Estimates for ideal, clean interfaces

According to ML-r²SCAN+rVV10, Cmcm VB(010) on Pm-3m YPd3(100) has a work of separation per unit area of 5.33 J/m2.
At the ML-r²SCAN+rVV10 level, P-6m2 ZrTe (10-11) with a P4$_2$/mnm RuO$_2$ (100) overlayer shows a work of separation per unit area of 4.32 J/m2.
At the ML-r²SCAN+rVV10 level, R-3m B (11-20) with a Pm-3m LaPb$_3$ (110) overlayer (remark: this method failed a lab check: work of separation) shows a work of separation per unit area of 2.26 J/m2.
At the ML-r²SCAN+rVV10 level, P6/mmm LaCu$_2$ (0001) with a Fm-3m LuS (100) overlayer shows a work of separation per unit area of 1.85 J/m2.
At the ML-r²SCAN+rVV10 level, a Sr (111)/W5Si3-type W$_5$Si$_3$ (101) stack (remark: this method has passed no lab check, and failed one on pairs that react) shows an interface separation energy of 2.28 J/m2.
According to ML-r²SCAN+rVV10, P63/mmc BN(0001) on Fm-3m CaSe(100) has a work of separation per unit area of 0.3 J/m2.
At the ML-r²SCAN+rVV10 level, I4/mmm Ba$_4$As$_2$O (101) with a P6$_2$22 TaGe$_2$ (0001) overlayer (remark: this method failed a lab check: work of separation) shows a work of separation per unit area of 1.18 J/m2.
At the ML-r²SCAN+rVV10 level, R-3m KErTe$_2$ (10-14) with a Pmc2$_1$ AlGaN$_2$ (110) [wurtzite (10-10)] overlayer shows a work of separation per unit area of 1 J/m2.